1. Nd$_{10}$Au$_3$As$_8$O$_{10}$ in I4/m, #87: ML-r2SCAN meta-GGA plasma frequency 2.64 eV